A fitted model's guesses for known or invented materials (not calculations).

[ML-DFT-r2SCAN] monoclinic KLiSO4 in No. 14: strongest infrared line's intensity = 737 km/mol
[ML-r2SCAN+rVV10 and r2SCAN] K2S5 in P212121: strongest infrared line's intensity = 96 km/mol
[ML-DFT-r2SCAN] trigonal Sr4V2O9 in No. 165: strongest infrared line's intensity = 4681 km/mol
[ML-r2SCAN+U and HSE06] Sr2CrNbO6 in Fm-3m: strongest infrared line's intensity = 5652 km/mol